Surrogate-model predictions

Ti5Al2C3(0001) covered by Mo2B(101) | estimated r2SCAN+rVV10 | W_sep 4.73 J m-2
I4/mmm TiH2(112) on P63/mmc Ru(10-10) | estimated r2SCAN+rVV10 | W_sep 3.68 J m-2